Estimated by a model fitted to DFT

Within ML-estimated r2SCAN+rVV10, Ta2Se3(10-1)/Ta3Al2C(110) is found to have a work of separation of 1.74 J/m².
Rh(100)/TiGa3(112) was studied in ML-estimated r2SCAN+rVV10, where its work of separation equals 4.9 J/m².
CaSe(100)/rhombohedral CuAlO2(01-12) was studied in ML-estimated r2SCAN+rVV10, where its work of separation equals 0.55 J/m².
Within ML-estimated r2SCAN+rVV10, V2AlC(0001)/HfMo2(111) is found to have a work of separation of 5.36 J/m².
Within ML-estimated r2SCAN+rVV10, cubic C(111)/KBr(110) is found to have a work of separation of 0.32 J/m².
Pm-3m ZrIr3(100) on Pnma CaTiO3(010) was studied in ML-estimated r2SCAN+rVV10 (remark: this method failed a lab check: work of separation), where its work of separation equals 2.93 J/m².
Ti2AlN(0001)/SiC(111)B (F-43m) was studied in ML-estimated r2SCAN+rVV10 (remark: this method failed a lab check: work of separation), where its work of separation equals 6.24 J/m².
TbMg(100)/ZrC(100) was studied in ML-estimated r2SCAN+rVV10, where its work of separation equals 2.26 J/m².
Within ML-estimated r2SCAN+rVV10, P63/mmc Mg(0001) on P63mc GaN(10-10) (remark: this method failed a lab check: work of separation) is found to have a work of separation of 1.93 J/m².
I41/amd Sn(100) on Fm-3m Rh2P(110) was studied in ML-estimated r2SCAN+rVV10, where its work of separation equals 2.15 J/m².
P-1 HfZrO4(001) [baddeleyite (001)] on I4/mmm Ba4Sb2O(001) was studied in ML-estimated r2SCAN+rVV10, where its work of separation equals 1.04 J/m².
LaH2(111)/NbAs2(20-1) was studied in ML-estimated r2SCAN+rVV10, where its work of separation equals 2.24 J/m².
TiAl3(001)/BaAl2O4(0001) was studied in ML-estimated r2SCAN+rVV10 (remark: this method failed a lab check: work of separation), where its work of separation equals 1.58 J/m².
Within ML-estimated r2SCAN+rVV10, YRh2(110)/Rb2PtS2(001) (remark: this method failed a lab check: work of separation) is found to have a work of separation of 1.23 J/m².
Within ML-estimated r2SCAN+rVV10, Hf(10-11)/MoGe2(001) is found to have a work of separation of 4.25 J/m².
VB2(10-12)/NbGe2(0001) was studied in ML-estimated r2SCAN+rVV10, where its work of separation equals 3.58 J/m².
Cu(100)/Hg3S2Cl2(100) was studied in ML-estimated r2SCAN+rVV10 (remark: this method failed a lab check: work of separation), where its work of separation equals 1.52 J/m².
Within ML-estimated r2SCAN+rVV10, BaSrTi2O6(110) [perovskite (100)]/RbF(100) is found to have a work of separation of 1.7 J/m².
Within ML-estimated r2SCAN+rVV10, Cmmm Nb5B6(010) on P63/mmc AuSn(10-11) is found to have a work of separation of 3.25 J/m².
Yb(111)/LaRh2(100) was studied in ML-estimated r2SCAN+rVV10, where its work of separation equals 2.53 J/m².
HfH2(101)/Y3GaO6(110) was studied in ML-estimated r2SCAN+rVV10 (remark: this method failed a lab check: work of separation), where its work of separation equals 1.4 J/m².
Within ML-estimated r2SCAN+rVV10, Nb3Sn(110)/YbIn(110) is found to have a work of separation of 2.96 J/m².
the N-ended ε-Fe2N-structured Ta2N(0001)–Ni(001) interface was studied in ML-estimated r2SCAN+rVV10 (remark: this method has passed no lab check, and failed one on pairs that react), where its work of separation equals 3.25 J/m².
LaGa2(10-12)/V2AlC(10-10) was studied in ML-estimated r2SCAN+rVV10, where its work of separation equals 1.65 J/m².
Within ML-estimated r2SCAN+rVV10, FeNi(101)/hexagonal BN(0001) (remark: this method failed a lab check: work of separation) is found to have a work of separation of 1.01 J/m².
Within ML-estimated r2SCAN+rVV10, SmRh(110)/B(01-12) (remark: this method failed a lab check: work of separation) is found to have a work of separation of 3.65 J/m².
Within ML-estimated r2SCAN+rVV10, Pd7Se4(010)/Os(10-11) is found to have a work of separation of 3.34 J/m².
TaO2(100)/BaZnOS(110) was studied in ML-estimated r2SCAN+rVV10 (remark: this method failed a lab check: work of separation), where its work of separation equals 0.81 J/m².
Within ML-estimated r2SCAN+rVV10, WSi2(001)/K2SnCl6(100) (remark: this method failed a lab check: work of separation) is found to have a work of separation of 0.31 J/m².
Within ML-estimated r2SCAN+rVV10, CoSb3(110)/PtO2(010) is found to have a work of separation of 2.68 J/m².
Pm-3m VTc(110) on Fm-3m AgBr(100) was studied in ML-estimated r2SCAN+rVV10 (remark: this method failed a lab check: work of separation), where its work of separation equals 1.72 J/m².
Within ML-estimated r2SCAN+rVV10, Ti3AlN(111)/HfTe3(001) is found to have a work of separation of 1.74 J/m².